Within ML-r²SCAN+U, iron vanadium fluoride (FeVF5) (P4_2/mnm, tetragonal) (temp. 300 K) is found to have a lattice thermal conductivity κ_pure of isotopically pure material of 6.3 W/(m·K). Ta6NbZn9Ag12Mo5 (Cmmm, orthorhombic) was studied in ML-r2SCAN, where its plasma frequency equals 3.51 eV. the GaSb/In0.5Al0.5As0.5Sb0.5 interface, coherently strained to (001)-oriented In0.045Ga0.955As was studied in ML-HSE06 + spin-orbit coupling (remark: this method failed a lab check), where its barrier height for electrons going from GaSb to In0.5Al0.5As0.5Sb0.5 equals -0.12 eV. Ti2Fe2Re6B9P9Ru2 (P-62m) was studied in ML-r2SCAN, where its plasma frequency equals 1.99 eV. CrO(OH) (R3m) was studied in ML-r²SCAN+U, with HSE06's ε∞, where its ε_s equals 8.2. Within ML-r²SCAN+rVV10 with HSE06 band edges, the rhombohedral BaTiF6 (11-20)/cubic InSb (110) heterojunction is found to have a barrier height for holes going from BaTiF6 to InSb of -6.11 eV. The (01-11) surface of RbBiTe2 (P-3m1) was studied in ML-r²SCAN+rVV10, where its valence band maximum below the vacuum level equals 4.58 eV. Within ML-r2SCAN, rubidium barium phosphide (RbBaP) (F-43m, cubic) is found to have a rigidity modulus of 8.9 GPa. tetragonal ZrO2 (100) deposited on η′-Cu6Sn5 (110) was studied in ML-r²SCAN+rVV10 (remark: this method failed a lab check), where its ideal work of separation equals 1.17 J/m². TaN (10-11) (P-6m2) on tetragonal Ga2AsP (100) [zincblende (110)] was studied in ML-r²SCAN+rVV10 with HSE06 band edges (remark: this method failed a lab check), where its electron injection barrier equals 1.05 eV. Within ML-r2SCAN, hafnium thorium zirconium nitride (Hf5ThZrN8) (P-6m2, hexagonal) is found to have an estimated VBM–CBM gap of 0.00 eV. Within ML-r²SCAN+rVV10, C18H30O24Zn3 (C2, monoclinic) (remark: without LO-TO splitting) is found to have a highest optical phonon frequency at Γ of 3500 1/cm. monolayer antimonene on Hf(10-10) was studied in ML-r²SCAN+rVV10, where its work of separation without relaxation equals 4.50 J/m². Within ML-PBEsol+U, Sc12C5O (C2/m, monoclinic) (remark: without LO-TO splitting) is found to have a highest optical phonon frequency at Γ of 524 1/cm. a-Ge48Si12S40 (at.%) was studied in ML-r²SCAN+rVV10 (remark: a learned potential made the glass), where its mass per unit volume equals 3.53 g cm⁻³. Within ML-r²SCAN+D3, a-Si3Sb10Se87 (at.%) (remark: a learned potential made the glass) is found to have a per-atom formation energy of 0.01 eV per atom.